Surrogate-model predictions

compound	space group	system	functional	remark	result
2H-moly disulfide	-	Zn replacing Mo adjacent to interstitial Li	ML-estimated HSE	shallow levels aren't counted	(-/0) thermodynamic transition level above the valence band edge 0.15 eV
rhombohedral aluminum(III) oxide	No. 167	migration of the As_O–V_O pair, corundum, +3 charge state	ML-estimated r²SCAN	-	migration barrier 2.6 eV
aluminium nitride	-	S replacing N adjacent to interstitial Cr	ML-predicted HSE	-	complex binding energy for neutral defects (positive if bound) 0.88 eV
wurtzite BeO	P63mc	Mg on Be's site next to interstitial Li	estimated HSE	shallow levels aren't counted	(3-/-) thermodynamic transition level above the valence band edge 9.5 eV
4H-SiC	P63mc	B on Si's site next to interstitial N	ML-predicted HSE	-	complex binding energy for (B_Si-N_i)^- from B_Si^- + N_i^0 (positive if bound) 1.17 eV
monoclinic hafnium(IV) oxide	-	Ag replacing Hf adjacent to interstitial Na	surrogate HSE	shallow levels aren't counted	(2-/-) thermodynamic transition level above the valence band edge 1.7 eV
beta-Ga2O3	C2/m	In on Ga's site next to Y on Ga's site	ML-predicted HSE	-	complex binding energy for Fermi level at the host's own trapped hole's level (positive if bound) -0.02 eV
bixbyite diindium trioxide	-	Lu replacing In adjacent to Ti replacing In	surrogate HSE	-	complex binding energy for (Lu_In-Ti_In)^+ from Lu_In^0 + Ti_In^+ (positive if bound) 0.07 eV
magnesium monoxide	-	Al replacing Mg adjacent to S replacing O	estimated HSE	shallow levels aren't counted	(+/3+) thermodynamic transition level above the valence band edge 0.15 eV
monoclinic hafnium zirconate	No. 7	Al replacing Zr adjacent to a Hf-site vacancy, an ordered alloy	ML-estimated HSE	-	complex binding energy for (Al_Zr-V_Hf)^3- from Al_Zr^- + V_Hf^2- (positive if bound) 0.49 eV
β-trisilicon tetranitride	-	C replacing N adjacent to C replacing N	ML-predicted HSE	-	complex binding energy for Fermi energy at mid-gap (positive if bound) -0.53 eV
ZnS	F-43m	W migration by the vacancy mechanism, zinc-blende, on Zn's site, paired with a vacancy of Zn, charge 0	estimated HSE	-	migration barrier 2.01 eV
indium monophosphide	-	B replacing In adjacent to a P-site vacancy	ML-estimated HSE	-	complex binding energy for (B_In-V_P)^+ from B_In^0 + V_P^+ (positive if bound) 0.3 eV
cubic yttrium sesquioxide	-	P replacing O adjacent to Ti replacing Y	surrogate HSE	-	complex binding energy for (P_O-Ti_Y)^2- from P_O^- + Ti_Y^- (positive if bound) 0.6 eV
TiO2	I41/amd	Co migration by the interstitial mechanism, anatase, charge +2	ML-estimated HSE	-	migration barrier 0.82 eV
rhombohedral yttrium oxide fluoride	No. 166	interstitial Sn diffusion, rhombohedral, +4 charge state	estimated r²SCAN	-	migration barrier 2.66 eV